# Learned estimates of DFT results for known or invented materials (not simulated directly)

| Crystal | Space group | Case | Functional | Remark | Result |
|---|---|---|---|---|---|
| tetragonal SbPt9In2 | P-4 | - | ML-r2SCAN | - | plasma frequency ω_p 2.71 eV |
| GaAs0.4375Sb0.5625/Zn0.375Mg0.625Se0.875Te0.125 on InP(001) | - | - | ML-HSE06+SOC | this method failed a lab check | ΔE_v (first layer relative to the second layer) 1.63 eV |
| Y4ZnSiO9 | C2 | at 300 K | ML-r2SCAN | - | lattice thermal conductivity κ_l in the absence of isotopic disorder 2.40 W/m-K |
| Ca2Th3O8 | C2/m | (100) surface, from the bulk band edges | ML-HSE06 | - | ionization energy 5.24 eV |